A fitted model's guesses for known or invented materials.

With ML-r2SCAN with HSE06 band edges, we obtain for gallium-site neodymium in GaAsO4 in #15 (remark: further charges may be stable; 4f levels left out) a charge-state transition level (0/+) referenced to the VBM of 1.27 eV.
With ML-HSE06+SOC, we obtain for Hg0.25Mg0.75S0.0625Se0.9375/In0.5Al0.4375Ga0.0625P0.8125Sb0.1875 on Zn0.1875Mg0.8125Se(110) (remark: this method failed a lab check) a conduction band offset ΔE_c (positive if lower in Hg0.25Mg0.75S0.0625Se0.9375) of 0.43 eV.
Calculations on Li2AcAl5Rh3 in R-3m with ML-r2SCAN yield a predicted band gap of 0.00 eV.
Calculations on GaMgNa2H7 in #221 with ML-r2SCAN yield a m_e* of 0.36 m₀.
With an ML model of a dielectric-dependent hybrid+SOC, we obtain for β-Al0.5In0.25Ga1.25O3/β-AlIn0.25Ga0.75O3 on a (−201) β-Al1.5Ga0.5O3 substrate (remark: this method failed a lab check) a valence band offset ΔE_v (positive if lower in β-AlIn0.25Ga0.75O3) of 0.21 eV.
Calculations on I4/m CsAgO(101) on Fd-3m Sn(100) with ML-r2SCAN+rVV10 with HSE06 band edges yield a valence band offset ΔE_v (positive if lower in Sn) of -1.85 eV.
With ML-r2SCAN+rVV10 with HSE06 band edges, we obtain for Tl(0001) on GeO2(101) (rutile structure) a Schottky barrier to the conduction band of 0.52 eV.
With ML-r2SCAN, we obtain for Rh6Pd3Ir5Ga12In9 in #216 a shear modulus G of 50 GPa.
With ML-r2SCAN, we obtain for PbTe2O5 in #59 a high-frequency relative permittivity of 4.74.
Calculations on CuI2O6 in #156 with ML-r2SCAN yield a shear modulus G of 21.5 GPa.
With ML-r2SCAN, we obtain for Al2Ti3Si4 in #44 an electron-phonon resistivity at 300 K of 25.0 μΩ cm.
With ML-r2SCAN, we obtain for LuMgZnF6 in C2/c (remark: without LO-TO splitting) a highest phonon wavenumber at q = 0 (without LO–TO splitting) of 507 cm-1.
With ML-r2SCAN+rVV10, we obtain for Ba7Sb4As6Se23 in #5 a m_e* of 0.71 m₀.
With ML-r2SCAN, we obtain for a dilute Bi impurity in W in #223 an enthalpy of solution from the pure element of 3.85 eV.
With ML-r2SCAN, we obtain for Pd3Sn4 in R-3m an electron-phonon resistivity at 300 K of 11.6 μΩ cm.
With ML-r2SCAN+rVV10, we obtain for amorphous W35Si35H30 at 2.031 g/cm³ (remark: a learned potential made the glass) a Young's modulus E of 139 GPa.
Calculations on AlSb/In0.5Al0.5As0.5Sb0.5 on a (001) InAs0.6875Sb0.3125 substrate with ML-HSE06+SOC (remark: this method failed a lab check) yield a conduction band offset ΔE_c (positive if lower in AlSb) of -0.60 eV.
Calculations on a Ru4Si3(010)/CoAl(110) junction with ML-r2SCAN+rVV10 (remark: this method failed a lab check) yield a work of separation of 4.23 J/m2.
With ML-r2SCAN+rVV10, we obtain for amorphous Nb34In10Se20Te36 (remark: a learned potential made the glass) a density of 5.97 g/cm^3.
Calculations on GaRh5Y6 in #71 with ML-r2SCAN yield an electron-phonon resistivity at 300 K of 21.6 μΩ cm.
With ML-HSE06, we obtain for a (1 0 0)-oriented ZnCu2SiTe2S2 surface in #42 (from the bulk band edges) an ionization potential of 5.23 eV.
With ML-r2SCAN, we obtain for SiO2/HfO2 (amorphous, dipole layer: Sm oxide, cation dose: 3.6×10¹⁴/cm²) (remark: a learned potential made the glass; this method failed a lab check; the HfO2 is largely crystalline) a threshold voltage shift of -0.492 V.
With an ML model of the study of adsorption in HSE06 (starting from r2SCAN's structures), we obtain for a (0001)-oriented Cu14Co8Zn11YSi42 surface in #164 a HSE06-calculated hydrogen adsorption energy ΔE_H of -0.27 eV.
Calculations on a (1 0 0)-oriented HfBe2O4 surface in #12 with ML-r2SCAN yield an ionization potential of 6.97 eV.
With ML-r2SCAN, we obtain for Ba3ZrNb5S12 in P4/nmm a plasma frequency ω_p of 2.05 eV.
With ML-r2SCAN+U, with HSE06's ε∞, we obtain for CuMg2V2O8 in P21/c a low-frequency dielectric constant of 9.0.
With ML-r2SCAN+rVV10, we obtain for TiMgN2 in #122 a shear modulus G of 64 GPa.
Calculations on the (013) surface of Ga2Te5 in Pnnm with ML-r2SCAN+rVV10 yield a surface formation energy of 0.31 J/m2.
With ML-r2SCAN+rVV10, we obtain for a (01-12)-oriented BiAu2La3 surface in #164 an electron work function of 3.14 eV.
With ML-PBEsol, we obtain for the (201) surface of Al5Zn in Cmmm an electron work function of 4.18 eV.
Calculations on a (0 1 0)-oriented Pd2MoZr3 surface in #65 with ML-r2SCAN yield an electron work function of 3.96 eV.
With ML-r2SCAN+rVV10, we obtain for the Ni(111)/SiC(10−10) (4H structure) interface (remark: this method failed a lab check) a work of separation of 3.49 J/m2.